Values estimated by a neural network for real and hypothetical materials (not first-principles results).

ML-DFT (r2SCAN) run on SrNi3Au2 (P6/mmm, no. 191) finished: ρ_0 × λ = 14.9 ×10⁻¹⁶ Ω m²
ML-DFT (r2SCAN) run on Cs3EuF7 (P21, no. 4) finished: C13 = 18 GPa